| crystal | symmetry | method | ω_p,max [eV] |
|---|---|---|---|
| Mg₂Ni₄Si₃ | Cmce, orthorhombic | ML-DFT-r2SCAN | 4.6 |
| Sr₈Pd₂Zn | C2/m, monoclinic | ML-DFT-r2SCAN | 2.3 |
| Ca5In2Ag | I-42m | ML-DFT-r2SCAN | 2.5 |
| IrZnAl₂Ge | Imm2, orthorhombic | ML-DFT-r2SCAN | 6.0 |
| Ir₃Pd₁₂In | P4/mmm, tetragonal | ML-DFT-r2SCAN | 4.0 |
| Mo₂Rh₉Cu | P4/mmm, tetragonal | ML-DFT-r2SCAN | 5.5 |
| Ba₃Pt₂Bi₃ | Cmcm, orthorhombic | ML-r2SCAN+rVV10 | 2.8 |
| CuSn | I4₁/amd, tetragonal | ML-DFT-r2SCAN | 8.4 |
| Ni2Cu8Ta | C2/m | ML-DFT-r2SCAN | 4.4 |
| Au₆Cu₅As | Immm, orthorhombic | ML-DFT-r2SCAN | 5.6 |
| BaMg₁₀Ag₂ | Fmmm, orthorhombic | ML-DFT-r2SCAN | 4.9 |
| MgNiZn₃ | Cmcm, orthorhombic | ML-DFT-r2SCAN | 6.1 |
| La₂Au₄Zn₃Ge | P-4m2, tetragonal | ML-DFT-r2SCAN | 4.4 |
| LaIr₃Ga₂ | P2, monoclinic | ML-DFT-r2SCAN | 5.0 |
| VSnP | C2/m | ML-DFT-r2SCAN | 4.1 |
| ErPt₉Si₂ | P-4m2, tetragonal | ML-DFT-r2SCAN | 3.2 |
| SiTe₅Zn₄ | P4/mmm, tetragonal | ML-DFT-r2SCAN | 3.0 |
| Ba₆SbTc₂Br₃ | C2/m, monoclinic | ML-r2SCAN+rVV10 | 1.3 |
| SrMg3Al2 | Cmmm | ML-DFT-r2SCAN | 5.3 |
| Al₄Ga | C2/m, monoclinic | ML-DFT-r2SCAN | 10.1 |
| La2YGe6 | C2/m | ML-DFT-r2SCAN | 3.5 |
| VPd₄Pt₃ | P4/nbm, tetragonal | ML-DFT-r2SCAN | 5.0 |
| Sc6Sn8Pd9Pt4 | C2/m | ML-DFT-r2SCAN | 3.9 |
| UPdSn | P-62m | ML-DFT-r2SCAN | 2.0 |
| Zn3Ir2Au3 | Immm | ML-DFT-r2SCAN | 6.1 |
| BeCu₅ | P4/mmm, tetragonal | ML-DFT-r2SCAN | 8.5 |
| Sc₅ZrIr₆ | Immm, orthorhombic | ML-DFT-r2SCAN | 6.4 |
| Sn₂CuHfSe₅ | Cmc2₁, orthorhombic | ML-DFT-r2SCAN | 2.6 |
| ScZnAg6Au16 | C2/m | ML-DFT-r2SCAN | 5.8 |
| CuMg₂Se₆ | P2₁/c, monoclinic | ML-r2SCAN+rVV10 | 2.4 |
| Sc₃RhPd | C2, monoclinic | ML-DFT-r2SCAN | 2.8 |
| BaInGa2Al | I-4m2 | ML-DFT-r2SCAN | 4.3 |